Estimated by a model fitted to DFT

ML-predicted r2SCAN+rVV10 gives a film of InSb (111)A on CaMg2Sb2 (0001) a work of interfacial separation of 0.87 J m-2.

ML-predicted r2SCAN+rVV10 gives Pm-3m ThRh3(110) on I4/mcm Cr5B3(101) a work of interfacial separation of 5.25 J m-2.

ML-predicted r2SCAN+rVV10 gives R-3m Cs2O(10-14) on Fm-3m K2SiF6(110) a work of interfacial separation of 0.38 J m-2.

ML-predicted r2SCAN+rVV10 gives a film of HfO2 (010) (Pbca) on ZnGa2S4 (100) a work of interfacial separation of 1.15 J m-2.

ML-predicted r2SCAN+rVV10 gives a film of Zr (10-10) on TlSe (100) (remark: this method failed a lab check: work of separation) a work of interfacial separation of 2.76 J m-2.

ML-predicted r2SCAN+rVV10 predicts that P63/mmc TiSe(10-10) on Fm-3m ZrN(100) has a work of interfacial separation of 0.93 J m-2.

ML-predicted r2SCAN+rVV10 gives a film of Nb3Al2C (110) on YbSi2 (11-20) a work of interfacial separation of 2.65 J m-2.

ML-predicted r2SCAN+rVV10 gives a film of WSi2 (110) on Ir (111) a work of interfacial separation of 5.45 J m-2.

ML-predicted r2SCAN+rVV10 predicts that a film of Hf5Si3 (10-11) on ScGe2 (021) has a work of interfacial separation of 2.95 J m-2.

ML-predicted r2SCAN+rVV10 predicts that a film of HoTe (100) on CuCrO2 (1-102) (remark: this method failed a lab check: work of separation) has a work of interfacial separation of 1.28 J m-2.

ML-predicted r2SCAN+rVV10 predicts that a film of Rh2P (111) on K2PdCl4 (100) (remark: this method failed a lab check: work of separation) has a work of interfacial separation of 0.54 J m-2.

ML-predicted r2SCAN+rVV10 predicts that I-42d SiO2(001) on Pnma GeS(001) has a work of interfacial separation of 1.14 J m-2.

ML-predicted r2SCAN+rVV10 gives a film of Nb3Ge (100) on Mo3Ga (111) a work of interfacial separation of 4.68 J m-2.

ML-predicted r2SCAN+rVV10 gives a film of TiSi2 (010) (Fddd) on CaBr2 (110) (remark: this method failed a lab check: work of separation) a work of interfacial separation of 0.48 J m-2.

ML-predicted r2SCAN+rVV10 gives a film of RuB2 (100) on ZrB12 (111) a work of interfacial separation of 4.68 J m-2.

ML-predicted r2SCAN+rVV10 predicts that a film of Ti6O (0001) on SrCl2 (111) (remark: this method failed a lab check: work of separation) has a work of interfacial separation of 1.1 J m-2.

ML-predicted r2SCAN+rVV10 predicts that a film of NbPd3 (001) on perovskite CaSnO3 (010) (remark: this method failed a lab check: work of separation) has a work of interfacial separation of 3.82 J m-2.

ML-predicted r2SCAN+rVV10 gives a film of Yb (111) on MgBr2 (0001) (remark: this method failed a lab check: work of separation) a work of interfacial separation of 0.36 J m-2.

ML-predicted r2SCAN+rVV10 predicts that Fm-3m Ni(100) on P-3m1 CaMg2N2(0001) (remark: this method failed a lab check: work of separation) has a work of interfacial separation of 1.47 J m-2.

ML-predicted r2SCAN+rVV10 gives a film of ThTe (110) on TiAl3 (112) a work of interfacial separation of 1.98 J m-2.

ML-predicted r2SCAN+rVV10 gives a film of NiTe2 (0001) on PbCl2 (001) (remark: this method failed a lab check: work of separation) a work of interfacial separation of 0.27 J m-2.

ML-predicted r2SCAN+rVV10 predicts that Pd(111) on TaC(001) (rock salt structure) (remark: this method has passed no lab check, and failed one on pairs that react) has a work of separation (WoS) of 3.34 J m-2.

ML-predicted r2SCAN+rVV10 gives a film of Re (10-10) on tetragonal PbTiO3 (100) (remark: this method failed a lab check: work of separation) a work of interfacial separation of 1.95 J m-2.

ML-predicted r2SCAN+rVV10 gives a film of cubic ZnS (110) on Sr2B2O5 (001) a work of interfacial separation of 1.12 J m-2.